ML-r2SCAN shifted to the HSE06 gap + spin-orbit coupling predicts that PtGeTe (space group Pca21) has a coefficient of direct absorption for 589 nm light of 50 per μm. ML-r2SCAN+rVV10 shifted to the HSE06 gap gives Ag6VNbPoS9 (space group P-1) a coefficient of direct absorption for 589 nm light of 11 per μm. ML-r2SCAN shifted to the HSE06 gap predicts that Ga3Ti2RbO9 (space group P2/c) has a coefficient of direct absorption for 589 nm light of 0 per μm. ML-r2SCAN+U shifted to the HSE06 gap predicts that W3Ni4Cd6V2O24 (space group C2) has a coefficient of direct absorption for 589 nm light of 0 per μm. ML-r2SCAN+U shifted to the HSE06 gap gives Gd7Fe3O14 (space group Cc) a coefficient of direct absorption for 589 nm light of 0 per μm. ML-r2SCAN+rVV10 shifted to the HSE06 gap gives Mn6H22N4La16P4Zn4 (space group P-1) a coefficient of direct absorption for 589 nm light of 20 per μm. ML-r2SCAN shifted to the HSE06 gap predicts that Zn2LuNaF8 (space group I422) has a coefficient of direct absorption for 589 nm light of 0 per μm. ML-r2SCAN shifted to the HSE06 gap gives Y2Mn2O5 (space group P4mm) a coefficient of direct absorption for 589 nm light of 0 per μm. ML-r2SCAN shifted to the HSE06 gap gives IrSr2SiSe6 (space group P21) a coefficient of direct absorption for 589 nm light of 11 per μm. ML-r2SCAN+rVV10 shifted to the HSE06 gap gives AgLaSrS3 (space group Pnma) a coefficient of direct absorption for 589 nm light of 0 per μm. ML-r2SCAN shifted to the HSE06 gap + spin-orbit coupling gives V2CeYO8 (space group I-4m2) a coefficient of direct absorption for 589 nm light of 0 per μm. ML-r2SCAN shifted to the HSE06 gap predicts that MoCa3O6 (space group Cc) has a coefficient of direct absorption for 589 nm light of 0 per μm. ML-r2SCAN+rVV10 shifted to the HSE06 gap gives NpScBr3F3 (space group R-3) a coefficient of direct absorption for 589 nm light of 0 per μm. ML-r2SCAN shifted to the HSE06 gap gives Ba2TiSi2Rh (space group F-43m) a coefficient of direct absorption for 589 nm light of 47 per μm. ML-r2SCAN+U shifted to the HSE06 gap gives CoSr6Ge2O12 (space group C2/m) a coefficient of direct absorption for 589 nm light of 0 per μm. ML-r2SCAN shifted to the HSE06 gap predicts that ZrZnNaF7 (space group Pnma) has a coefficient of direct absorption for 589 nm light of 0 per μm. ML-r2SCAN shifted to the HSE06 gap gives GaBa2SbO6 (space group Fm-3m) a coefficient of direct absorption for 589 nm light of 0 per μm. ML-r2SCAN+rVV10 shifted to the HSE06 gap predicts that C13H9F2O3ReP (space group P-1) has a coefficient of direct absorption for 589 nm light of 0 per μm. ML-r2SCAN shifted to the HSE06 gap gives NbSnLa2N5 (space group Cmc21) a coefficient of direct absorption for 589 nm light of 3 per μm. ML-r2SCAN shifted to the HSE06 gap gives Mg3Sb2O8 (space group R-3m) a coefficient of direct absorption for 589 nm light of 0 per μm. ML-r2SCAN shifted to the HSE06 gap gives Sr2SmS2O6 (space group C2/m) a coefficient of direct absorption for 589 nm light of 0 per μm. ML-r2SCAN shifted to the HSE06 gap gives PbLiRbO3 (space group Cmcm) a coefficient of direct absorption for 589 nm light of 0 per μm. ML-r2SCAN+rVV10 shifted to the HSE06 gap predicts that Ga3YCl12 (space group P3221) has a coefficient of direct absorption for 589 nm light of 0 per μm. ML-r2SCAN shifted to the HSE06 gap predicts that SnSiAs2 (space group P2/m) has a coefficient of direct absorption for 589 nm light of 7 per μm.